Predictions of a model fitted to DFT for real and hypothetical materials.

crystal  symmetry  case  method  remark  result
Ta2AlC on ZnTe(110)  -  -  ML-DFT-r2SCAN  -  interfacial energy 0.93 J m-2
Hf3ZrS8  R-3m  Cl on S's site, in the growth that favours it most  ML-r2SCAN+rVV10 with HSE06 band edges  further charges may be stable  formation energy for EF in the middle of the band gap -0.37 eV
amorphous Te28La20Ge52  -  -  ML-r2SCAN+rVV10  a learned potential made the glass  ρ 5.73 g/cc
ScPd  Pm-3m  (211) surface  ML-DFT-r2SCAN  -  E_vac − EF 3.37 eV
TlH2Br5  P1  -  ML-DFT-HSE06  -  estimated Eg 2.35 eV
R-3c Al2O3(0001) on R-3m RbTmS2(0001), fit 2  -  -  ML-r2SCAN+rVV10 with HSE06 band edges  4f levels left out  valence band step from RbTmS2 to Al2O3 -3.25 eV
BaLi2F4  Pnma  (001) surface  ML-DFT-r2SCAN  -  E_surf 0.44 J m-2
NaTa0.25Sb0.75O3/NaSbO3 on Ba0.5Pb0.5TiO3(001)  -  -  an ML model of a dielectric-dependent hybrid + SOC  this method failed a lab check  conduction band step from NaTa0.25Sb0.75O3 to NaSbO3 -1.08 eV
AlAs0.5625P0.4375/In0.8125Al0.1875As0.25P0.75 on GaP(001)  -  -  ML-HSE06 + SOC  this method failed a lab check  valence band step from In0.8125Al0.1875As0.25P0.75 to AlAs0.5625P0.4375 -0.53 eV
junction between In0.1875Al0.1875Ga0.625As0.5Sb0.5 and In0.5Al0.5As0.75Sb0.25, (001) orientation, at the in-plane lattice constant of In0.625Al0.375As  -  -  ML-HSE06 + SOC  this method failed a lab check  conduction band step from In0.1875Al0.1875Ga0.625As0.5Sb0.5 to In0.5Al0.5As0.75Sb0.25 -0.01 eV
Li2TcBr6 (lithium technetium bromide)  P21/c  -  ML-r2SCAN+rVV10  -  estimated Eg 1.67 eV
Ga2AsP (001) covered by ScSn2  -  -  ML-r2SCAN with HSE06 band edges  this method failed a lab check  ΦBn 0.72 eV
Y4In2O  I4/mmm  (112) surface  ML-DFT-r2SCAN  -  E_surf 1.04 J m-2
junction between CaSn0.5Ti0.5O3 and PbTiO3, (001) orientation, at the in-plane lattice constant of KTaO3  -  -  an ML model of a dielectric-dependent hybrid + SOC  this method failed a lab check  conduction band step from CaSn0.5Ti0.5O3 to PbTiO3 -1.13 eV
non-crystalline zirconium hafnium lanthanum oxide (Zr0.57Hf0.22La0.21O1.895)  -  -  ML-r2SCAN with HSE06's shift  a learned potential made the glass; this method failed a lab check  estimated Tauc band gap 5.22 eV
Cs4H2Te  Cmmm  -  ML-DFT-r2SCAN  -  high-frequency dielectric constant 3.27